Surrogate-model predictions

When tetragonal TlInTe2(110) on cubic Li2S(111) is calculated with estimated r2SCAN+rVV10, the work of separation per unit area is 0.28 J/m². We ran estimated r2SCAN+rVV10 on F-43m InP(111)A on P-3m1 Ge2As2Te5(0001) and found that its work of separation per unit area is 0.39 J/m². When Pm-3m CuAu3(111) on Im-3m Li(100) is calculated with estimated r2SCAN+rVV10, the work of separation per unit area is 2.47 J/m². When P213 RhSi(110) on Cmmm Ta5B6(010) is calculated with estimated r2SCAN+rVV10, the work of separation per unit area is 3.93 J/m². When B3 BeTe(100) on hexagonal K3As(10-11) is calculated with estimated r2SCAN+rVV10, the work of separation per unit area is 0.94 J/m². We ran estimated r2SCAN+rVV10 on orthorhombic NiGe(001) on tetragonal MnGa(001) and found that its work of separation per unit area is 3.23 J/m². We ran estimated r2SCAN+rVV10 on I4/mmm VNi3(101) on P63/mmc Co(10-11) and found that its work of separation per unit area is 5.07 J/m². We ran estimated r2SCAN+rVV10 on body-centered cubic Na(111) on InSe(0001) [P-6m2] (remark: this method failed a lab check: work of separation) and found that its work of separation per unit area is 0.58 J/m². We ran estimated r2SCAN+rVV10 on face-centered cubic Al(100) on cubic ScS(100) and found that its work of separation per unit area is 1.11 J/m². We ran estimated r2SCAN+rVV10 on tetragonal BaTiO3(100) on orthorhombic Sr2SnS4(010) and found that its work of separation per unit area is 0.9 J/m². We ran estimated r2SCAN+rVV10 on tetragonal Mo2B(211) on body-centered cubic Nb(110) and found that its work of separation per unit area is 5.35 J/m². We ran estimated r2SCAN+rVV10 on tetragonal W2B(001) on hexagonal Nb2GaC(0001) and found that its work of separation per unit area is 5.94 J/m². We ran estimated r2SCAN+rVV10 on face-centered cubic Au(111) on tetragonal TlInSe2(100) (remark: this method failed a lab check: work of separation) and found that its work of separation per unit area is 0.76 J/m². When tetragonal WSi2(101) on orthorhombic BaBr2(001) is calculated with estimated r2SCAN+rVV10 (remark: this method failed a lab check: work of separation), the work of separation per unit area is 0.44 J/m². We ran estimated r2SCAN+rVV10 on NaCl-type PaN(100) on cubic MgAl2O4(100) (remark: this method failed a lab check: work of separation) and found that its work of separation per unit area is 2.22 J/m². We ran estimated r2SCAN+rVV10 on α-Ga(001) on D03 LaMg3(100) and found that its work of separation per unit area is 2.14 J/m². When bct In(001) on cubic SiC2N4(100) is calculated with estimated r2SCAN+rVV10 (remark: this method failed a lab check: work of separation), the work of separation per unit area is 0.65 J/m². When R-3m RbErO2(0001) on P-3m1 SnSe2(0001) is calculated with estimated r2SCAN+rVV10, the work of separation per unit area is 0.44 J/m². We ran estimated r2SCAN+rVV10 on orthorhombic Pt2Ge3(201) on cubic YN(100) (remark: this method failed a lab check: work of separation) and found that its work of separation per unit area is 1.64 J/m². When hexagonal LaGa2(10-11) on tetragonal GeO2(100) is calculated with estimated r2SCAN+rVV10 (remark: this method failed a lab check: work of separation), the work of separation per unit area is 1.52 J/m². We ran estimated r2SCAN+rVV10 on cubic Na2Se(111) on cubic Rb2S(111) and found that its work of separation per unit area is 0.28 J/m². We ran estimated r2SCAN+rVV10 on Cmcm ScSi(010) on Fm-3m SrF2(111) (remark: this method failed a lab check: work of separation) and found that its work of separation per unit area is 0.82 J/m². When Fm-3m Al(111) on P21/c Co2Al9(011) is calculated with estimated r2SCAN+rVV10, the work of separation per unit area is 2.18 J/m². When monoclinic CuAl(001) on orthorhombic FeAl3Si2(001) is calculated with estimated r2SCAN+rVV10, the work of separation per unit area is 3.04 J/m².